Machine-learning estimates, not calculations

We ran ML-estimated HSE06 on the fluorine-magnesium pair (Fᵢ–Mg_Si) in 4H-SiC and found that its pairing energy for (Mg_Si-Fᵢ)[+1] from Mg_Si[0] + Fᵢ[+1] (positive = bound) is 1.86 eV.

We ran ML-estimated HSE06 on the phosphorus-silver pair (P_O–Ag_Al) in sapphire (Al₂O₃) (remark: shallow levels aren't counted) and found that its trap level Et − Ev (+2/+1) is 1.82 eV.

When interstitial H next to interstitial K in β-Si3N4 (P63/m) is calculated with ML-HSE06, the pairing energy for neutral defects (positive = bound) is 4.01 eV.

When C migration by the vacancy mechanism in AlN (P63mc) (wurtzite, on Al's site, paired with a vacancy of Al, charge -2) is calculated with ML-predicted r2SCAN, the migration barrier is 2.64 eV.

When the manganese-tin pair (Mnᵢ–Sn_Ga) in β-Ga₂O₃ (C2/m) is calculated with ML-estimated HSE06 (remark: shallow levels aren't counted), the trap level Et − Ev (+2/+1) is 3.15 eV.

We ran surrogate HSE06 on the carbon-niobium pair (Cᵢ–Nb_C) in cubic diamond (C) (remark: shallow levels aren't counted) and found that its acceptor ionization energy (0/−1) is 3.28 eV.

When the sulfur-manganese pair (S_N–Mn_Ga) in wurtzite GaN (P6₃mc) is calculated with ML-HSE06, the pairing energy for (Mn_Ga-S_N)[0] from Mn_Ga[−1] + S_N[+1] (positive = bound) is 0.85 eV.

When the vacancy-sulfur pair (V_Sn–S_O) in α-SnO is calculated with ML-estimated HSE06, the pairing energy for neutral defects (positive = bound) is 1.48 eV.

We ran surrogate HSE06 on P on Zr's site next to Y on Zr's site in monoclinic ZrO2 (P21/c) (remark: shallow levels aren't counted) and found that its trap level Et − Ev (0/−2) is 4.33 eV.

When the fluorine-chromium pair (Fᵢ–Crᵢ) in diamond cubic Si (Fd3̄m) is calculated with estimated HSE06 (remark: shallow levels aren't counted), the trap level Et − Ev (+2/0) is 0.24 eV.

When the indium-germanium pair (In_Hf–Ge_Zr) in Hf1 O4 Zr1 (Pc) (an ordered alloy) is calculated with ML-predicted HSE06 (remark: shallow levels aren't counted), the trap level Et − Ev (+1/0) is 0.62 eV.

We ran surrogate HSE06 on the silicon-selenium pair (Si_As–Se_As) in zinc-blende GaAs (F4̄3m) and found that its pairing energy for Fermi level at the valence band maximum (positive = bound) is 0.28 eV.

When diffusion of the Ga_Ni-V_Ni complex in orthorhombic NiSi is calculated with ML-predicted r2SCAN, the migration barrier is 2.46 eV.

We ran ML-HSE06 on the hydrogen-lithium pair (Hᵢ–Li_B) in hexagonal BN (remark: shallow levels aren't counted) and found that its acceptor ionization energy (0/−1) is 1.38 eV.

When the tungsten-scandium pair (W_Hf–Sc_Hf) in Hf1 O2 (Pca2₁) is calculated with ML-HSE06 (remark: shallow levels aren't counted), the trap level Et − Ev (+1/0) is 3.18 eV.

We ran ML-estimated HSE06 on Nb on In's site next to interstitial K in bixbyite In2O3 (Ia-3) and found that its pairing energy for neutral defects (positive = bound) is -0.59 eV.

When Ga on Zn's site next to P on O's site in wurtzite ZnO (P63mc) is calculated with estimated HSE06, the pairing energy for (Ga_Zn-P_O)[0] from Ga_Zn[+1] + P_O[−1] (positive = bound) is 0.87 eV.

We ran estimated HSE06 on the potassium-fluorine pair (Kᵢ–Fᵢ) in low quartz (SiO₂) and found that its pairing energy for Fermi level at the conduction band minimum (positive = bound) is -0.13 eV.